Surrogate-model predictions

When tetragonal Mo$_2$N(001) on top of orthorhombic Cu$_3$Ge(001) is calculated with ML-estimated r²SCAN+rVV10, the ideal work of separation is 2.6 J m⁻².
When Pm-3m FeNi3(100) on Im-3 IrP3(100) is calculated with ML-estimated r²SCAN+rVV10 (remark: this method failed a lab check: work of separation), the ideal work of separation is 4 J m⁻².
When cubic Cu(110) on top of rhombohedral SrSn$_2$As$_2$(0001) is calculated with ML-estimated r²SCAN+rVV10, the ideal work of separation is 1.4 J m⁻².
We ran ML-estimated r²SCAN+rVV10 on Ba(110) on a ruthenium diboride-structured RuB$_2$(210) substrate (remark: this method has passed no lab check, and failed one on pairs that react) and found that its ideal work of separation is 2.2 J m⁻².
We ran ML-estimated r²SCAN+rVV10 on monoclinic Nb$_2$O$_5$(100) on top of trigonal GaPO$_4$(10$\bar{1}$0) and found that its ideal work of separation is 1 J m⁻².
When hexagonal Nd(0001) on top of tetragonal Ta$_3$B$_2$(110) is calculated with ML-estimated r²SCAN+rVV10, the ideal work of separation is 3.5 J m⁻².
We ran ML-estimated r²SCAN+rVV10 on P63/mmc Nb2AlC(0001) on P63/mmc WS2(0001) (remark: this method failed a lab check: work of separation) and found that its ideal work of separation is 2.1 J m⁻².
We ran ML-estimated r²SCAN+rVV10 on hexagonal PtSb(10$\bar{1}$0) on top of cubic ThRh$_3$(100) and found that its ideal work of separation is 3.2 J m⁻².
When hexagonal Nb$_3$Te$_4$(10$\bar{1}$0) on top of rhombohedral Ni$_3$C(11$\bar{2}$3) is calculated with ML-estimated r²SCAN+rVV10, the ideal work of separation is 2 J m⁻².
We ran ML-estimated r²SCAN+rVV10 on hexagonal MoP(10$\bar{1}$0) on top of hexagonal Ti$_3$SiC$_2$(0001) and found that its ideal work of separation is 4.8 J m⁻².
We ran ML-estimated r²SCAN+rVV10 on Ba(110) on a GeO$_2$(101) (rutile type) substrate (remark: this method failed a lab check: a work of adhesion's change between two substrates) and found that its ideal work of separation is 2.7 J m⁻².
We ran ML-estimated r²SCAN+rVV10 on cubic PbS(110) on top of rhombohedral BaTiO$_3$(11$\bar{2}$0) and found that its ideal work of separation is 0.9 J m⁻².